Rough figures, taken from calculations and perturbed at random.

The approximate r2SCAN meta-GGA prediction for the shift in band alignment of In0.25Ga0.75N with respect to GaN of Ga- or In-site Zn at the In0.25Ga0.75N-on-GaN(0001) interface (incorporated dose: 2.85x10^14 at/cm2) is 0.04 eV.
Applied to O as an interstitial at the interface of Si0.5Ge0.5 on Ge(001) (1.55×10¹⁴ per cm²) (remark: the alloy is an ordered stand-in), approximate HSE06 hybrid DFT gives the shift in band alignment of Si0.5Ge0.5 with respect to germanium as 0.1 eV.
In the approximate HSE06 hybrid DFT description of Ga- or In-site Al at the In0.5Ga0.5P-on-GaAs(001) interface (incorporated dose: 1.56x10^14 at/cm2), the shift in band alignment of In0.5Ga0.5P with respect to GaAs is about 0.0 eV.
For O (interstitial) at the boundary between the Si0.5Ge0.5 layer and the underlying Si(111) (incorporated dose: 1.95x10^14 at/cm2) (remark: the alloy is an ordered stand-in), the shift in band alignment of Si0.5Ge0.5 with respect to silicon expected from approximate HSE06 hybrid DFT is about -0.02 eV.
In the case of Ga- or In-site Fe at the In0.25Ga0.75As-on-GaAs(001) interface (incorporated dose: 1.56x10^14 at/cm2), the shift in band alignment of In0.25Ga0.75As with respect to GaAs from approximate r2SCAN meta-GGA is about 0.0 eV.
Density functional theory with approximate r2SCAN meta-GGA puts the shift in band alignment of Si0.5Ge0.5 with respect to silicon for a substitutional N impurity (Ge or Si site) at the Si0.5Ge0.5-on-Si(001) interface (incorporated dose: 1.69x10^14 at/cm2) (remark: another sort of site lies lower; the alloy is an ordered stand-in) at about 0.06 eV.
The shift in band alignment of In0.5Ga0.5As with respect to InP obtained with approximate r2SCAN meta-GGA for Al in place of Ga or In at the interface of In0.5Ga0.5As on InP(001) (1.43×10¹⁴ per cm²) is -0.01 eV.
System: Ga- or In-site Mn at the In0.25Ga0.75N-on-GaN(0001) interface (incorporated dose: 2.85x10^14 at/cm2) (remark: a nearly equal site gives another shift); functional: approximate r2SCAN meta-GGA; shift in band alignment of In0.25Ga0.75N with respect to GaN: about 0.14 eV.
Density functional theory with approximate HSE06 hybrid DFT puts the shift in band alignment of In0.5Ga0.5P with respect to GaAs for Ga- or In-site B at the In0.5Ga0.5P-on-GaAs(001) interface (incorporated dose: 1.56x10^14 at/cm2) at 0.0 eV.
The shift in band alignment of GaAs with respect to germanium that approximate r2SCAN meta-GGA assigns to sulfur occupying the germanium site at the interface of GaAs grown on (001)-oriented germanium (incorporated dose: 0.78x10^14 at/cm2) is about 0.2 eV.
The approximate r2SCAN meta-GGA result for the shift in band alignment of Si0.75Ge0.25 with respect to silicon of a substitutional Pb impurity (Ge or Si site) at the Si0.75Ge0.25-on-Si(001) interface (incorporated dose: 1.69x10^14 at/cm2) (remark: the alloy is an ordered stand-in) is 0.0 eV.
